Estimates, from a fitted model

# ML-estimated maximum zone-centre phonon frequency [cm⁻¹]; ML-estimated shear modulus G [GPa]; ML-estimated volume per atom [Å³]
hexagonal ScC₂Au (space group P6̄m2) = 1392 53 13.31
Cd0.01Hg0.99Cl2 = 322 6.5 27.7
Cu3TeSe3Cl = 256 16.7 22.5